Estimates, from a fitted model

Columns: ML-estimated Debye temperature [K]; ML-estimated energy of formation [eV/atom]; ML-estimated bulk modulus [gigapascals]; ML-estimated atomic volume Ω [Å³ per atom]
DyPdAl₄Ge₂ | 370, -0.60, 90, 19.22
HfCl₅ | 150, -1.9, 11, 28.3
MnSc₆ (I4/mcm) | 340, -0.08, 63, 22.8
MgPd₂Sn | 250, -0.71, 120, 16.39
Sr2Ca2Ni(SeO)2 | 280, -2.3, 59, 20.7
Co₈GeSi₇ | 570, -0.45, 200, 11.33
PrCr₂B₂C | 540, -0.43, 170, 11.55
In0.9Hg0.1 | 110, -0.05, 42, 25.5
titanium(IV) nitride (Ti₃N₄) | 770, -1.6, 250, 9.56
Ge₂N | 380, 0.00, 67, 16.49
YAlGe₄ | 310, -0.39, 78, 19.59
Sb₅Ir₃Lu₂ | 210, -0.71, 130, 21.3
SmMgGaP₁₂Ru₄ | 500, -0.67, 150, 15.90
LaIrO (P2₁3) | 250, -2.0, 160, 17.28
Nd₄Hf₃Ge₁₀Pd₆ | 270, -0.9, 110, 19.00
Sr₂In(CuO₂)₄ | 370, -1.6, 110, 12.60
RePOF₈ | 200, -2.4, 13, 14.52
GePdSr | 220, -0.77, 67, 23.8
ZrPd₂ | 240, -0.77, 150, 16.81
PdBi₃ | 130, -0.17, 54, 26.9
Tm6Zr12Nb2O7 | 300, -1.7, 120, 18.08
SrScSi₃O₈(OH) | 570, -3.2, 100, 12.03
ZrNb2Ni | 260, -0.20, 150, 17.30
Zr5SiSn3 | 340, -0.8, 120, 20.9